Formula	Space group	Method	Estimated energy gap [eV]
TlIn5Ni3O14	P-1	ML-r2SCAN+U	0.43